Estimated by a model fitted to DFT

estimated HSE06 gives a sodium interstitial beside a cadmium atom occupying a zirconium site in monoclinic ZrO2 a stabilization energy of the pair in Cd_Zr(0) + Na_i(+1) → Cd_Zr–Na_i(+1) of 0.44 eV.
estimated HSE06 gives the Cd_Al-V_Al complex in α-Al2O3 (R-3c) (remark: shallow levels aren't counted) a ε(+2/+1) referenced to the valence band edge of 0.37 eV.
surrogate HSE06 gives In on interstitial sites [+3] in GeO2 (P42/mnm) (rutile) a rate-limiting migration barrier of 0.55 eV.
estimated HSE06 predicts that Se interstitial in charge state +2 in Ga2O3 (β-phase) has a long-range migration barrier of 0.64 eV.
ML-predicted HSE06 gives the Br_As substitutional defect directly beside Si substituting for As in zinc-blende GaAs (F-43m) a complex binding energy for total charge +1 of 0.55 eV.
surrogate r²SCAN gives vanadium diffusing interstitially in hexagonal La₂O₃ (P3̄m1, #164) (neutral) a migration barrier of 1.37 eV.
ML-HSE06 gives substitutional Cd on the Hf sublattice next to Sc on the Hf site in monoclinic HfO2 a binding energy (positive if they attract) (Cd_Hf(0) + Sc_Hf(-1) → Cd_Hf–Sc_Hf(-1)) of 0.43 eV.
ML-predicted r2SCAN gives Au migration by the interstitial mechanism in GaP (F-43m) (zinc-blende, charge -1) a long-range migration barrier of 0.68 eV.
surrogate r2SCAN gives Re in interstitial configuration, q = +2 in Y3Al5O12 (Ia-3d) (garnet) a migration enthalpy of 1.24 eV.
ML-HSE06 gives a defect pair of a substitutional vanadium impurity and a substitutional tin impurity in carbon (Fd-3m) a pairing energy (energy cost of separating the pair) for neutral defects of -0.23 eV.
surrogate HSE06 predicts that a complex of Cu replacing a Si atom and F in place of one O atom in α-quartz SiO2 has a complex binding energy with E_F at the conduction band's bottom of -0.31 eV.
ML-predicted HSE06 predicts that the F_i-Na_i pair in crystalline InGaZnO4, with Ga and Zn ordered in rows has a pair binding energy (F_i(0) + Na_i(+1) → F_i–Na_i(+1)) of 0.37 eV.
estimated HSE06 gives the nearest-neighbour pair of interstitial Cl and substitutional Mg on the W site in bulk 2H-WS2 a binding energy, neutral complex from neutral partners of 2.26 eV.
ML-r2SCAN gives the +6 state of interstitially diffusing Cr in SnO2 (P42/mnm) (rutile) a rate-limiting migration barrier of 1.15 eV.
ML-HSE06 predicts that Hf at a site normally held by Ga with a vacancy left by a missing Ga atom as its nearest neighbour in wurtzite GaN has a defect-pair binding energy for Hf_Ga(+1) + v_Ga(-2) → Hf_Ga–v_Ga(-1) of 1.49 eV.
surrogate HSE06 predicts that a single P atom replacing Si as a nearest neighbour of the Hf-on-Si substitution in β-Si3N4 has a stabilization energy of the pair in Hf_Si(0) + P_Si(-1) → Hf_Si–P_Si(-1) of 1.05 eV.
ML-predicted HSE06 gives the Al vacancy adjacent to a single La vacancy in rhombohedral LaAlO3 a binding energy (positive if they attract) (v_Al(+2) + v_La(-1) → v_Al–v_La(+1)) of 1.2 eV.
estimated HSE06 predicts that substitutional C on the O site and Ga on the Mg sublattice on neighbouring sites in rock-salt MgO (remark: shallow levels aren't counted) has a transition level for +7/+5 relative to the VBM of 0.43 eV.
estimated r2SCAN predicts that Co migration by the interstitial mechanism in ZnTe (F-43m) (zinc-blende, charge 0) has a long-range migration barrier of 0.25 eV.
ML-predicted HSE06 gives Lu on the Ti sublattice directly beside the S_O substitutional defect in tetragonal SrTiO3 a binding energy (attraction positive) for Lu_Ti(-1) + S_O(0) → Lu_Ti–S_O(-1) of -0.17 eV.
estimated HSE06 predicts that the first-neighbour pair formed by the Ba-on-Zr substitution and the O monovacancy in Hf0.5Zr0.5O2 in hafnia's polar orthorhombic form, with Hf and Zr in alternate (001) planes has a binding energy (attraction positive) for Ba_Zr(-2) + v_O(0) → Ba_Zr–v_O(-2) of 0.72 eV.
surrogate HSE06 gives Zn interstitial in the 0 charge state in 3C-SiC an energy barrier for diffusion (excluding formation) of 1.57 eV.
estimated r2SCAN gives Bi_i in the +3 charge state in bixbyite Y2O3 a migration barrier of 1.7 eV.
estimated HSE06 predicts that the 1NN complex of one Co atom in an interstitial position with Zn occupying one Si site in SiGe, ordered as zinc blende (the real alloy is random) (remark: shallow levels aren't counted) has an energy of the 0/-1 transition below the conduction band bottom of 0.95 eV.